Q: What does ML-r2SCAN+rVV10 with HSE06 band edges give for P-62m CaAgP(10-10) on Fm-3m PbTe(111)?
A: The valence offset (film less substrate) is 1.0 eV.

Q: What does ML-r2SCAN+rVV10 with HSE06 band edges give for rhombohedral LaSb5O12(10-14) on top of cubic BaZrO3(110)?
A: The valence offset (film less substrate) is -0.6 eV.